Machine-learning estimates, not calculations

2H-aluminum nitride, complex formed by sodium incorporated on the aluminum sublattice and the cobalt interstitial (Na_Al–Coᵢ) by ML-predicted HSE06 hybrid DFT (remark: shallow levels aren't counted) → charge-state transition level (0/-1) referenced to the VBM 2.64 eV
HfSiO4 [I41/amd], P on Si's site next to Sr on Si's site by surrogate HSE06 hybrid DFT (remark: shallow levels aren't counted) → charge-state transition level (0/-1) referenced to the VBM 2.02 eV
monoclinic hafnia, complex formed by the copper interstitial and the fluorine interstitial (Cuᵢ–Fᵢ) by ML-estimated HSE06 hybrid DFT (remark: shallow levels aren't counted) → charge-state transition level (+1/0) referenced to the VBM 2.62 eV
cubic yttria [Ia3̄, #206], complex formed by niobium incorporated on the yttrium sublattice and tin incorporated on the yttrium sublattice (Nb_Y–Sn_Y) by estimated HSE06 hybrid DFT (remark: shallow levels aren't counted) → charge-state transition level (+2/+1) referenced to the VBM 3.54 eV
alpha-aluminum oxide [R3̄c, #167], complex formed by gallium incorporated on the aluminum sublattice and antimony incorporated on the aluminum sublattice (Ga_Al–Sb_Al) by ML-predicted HSE06 hybrid DFT (remark: shallow levels aren't counted) → charge-state transition level (-2/-4) referenced to the VBM 7.85 eV
rutile tin dioxide, complex formed by germanium incorporated on the tin sublattice and a tin monovacancy (Ge_Sn–V_Sn) by surrogate HSE06 hybrid DFT (remark: shallow levels aren't counted) → charge-state transition level (+1/0) referenced to the VBM 0.91 eV
hexagonal La2O3 [P-3m1], Fe on La's site next to Zn on La's site by ML-predicted HSE06 hybrid DFT (remark: shallow levels aren't counted) → charge-state transition level (+2/+1) referenced to the VBM 0.7 eV
4H-silicon carbide [P6₃mc, #186], complex formed by aluminum incorporated on the silicon sublattice and the chlorine interstitial (Al_Si–Clᵢ) by ML-estimated HSE06 hybrid DFT (remark: shallow levels aren't counted) → charge-state transition level (0/-2) referenced to the VBM 2.89 eV